Output of a DFT surrogate for known or invented materials (not calculations):

The (010) facet of SrSc₂TiV₃P₄O₂₃ (P2/c) (from the bulk band edges) was studied in ML-HSE06, where its ionization potential equals 7.52 eV.
Within ML-r2SCAN, CrRh₄Si₃ (R-3m) is found to have a shear modulus of 83 GPa.
monolayer WSe2 on In(001) was studied in ML-r2SCAN+rVV10, where its unrelaxed work of separation equals 0.37 J/m².
the a-SiO₂/a-HfO₂ heterostructure with a ternary oxide interlayer of 75 cation% Nb and 25 cation% V was studied in ML-r2SCAN (remark: a learned potential made the glass; this method failed a lab check; the HfO2 is largely crystalline), where its threshold shift equals -0.276 V.
tetragonal Bi₂O₂Se (103) grown on tetragonal SnO₂ (110) was studied in ML-r2SCAN+rVV10 with HSE06 band edges, where its valence offset (film less substrate) equals 2.27 eV.
the fluorite-structured CeO₂ (110)/Ag (111) interface was studied in ML-r2SCAN+rVV10 (remark: this method failed a lab check), where its work of separation equals 0.86 J/m².
YbAuSb₂ (P4/nmm) was studied in ML-r2SCAN+rVV10, where its plasma frequency equals 4.12 eV.
Interstitial In in AgInS2 (I-42d) (in the growth that favours it most) was studied in ML-r2SCAN with HSE06 band edges (remark: further charges may be stable), where its formation energy with Fermi level in mid gap equals 2.21 eV.
Within ML-r2SCAN with HSE06 band edges, a substitutional O impurity at the As site in B₂₇As₂₆N (P1) (in the growth that favours it most) (remark: further charges may be stable) is found to have a formation energy with Fermi level in mid gap of 4.30 eV.
The (100) facet of KGeNbO₅ (Pnma) (from the bulk band edges) was studied in ML-HSE06, where its ionization potential equals 7.63 eV.
Within ML-r2SCAN+rVV10, Te₀.₇₇Ba₀.₂₃Ox glass (remark: a learned potential made the glass) is found to have a Young's modulus of 35.7 GPa.
Within an ML model of a learned potential, amorphous Ge21Si5Se57Te17 is found to have a density of 4.13 g/cm³.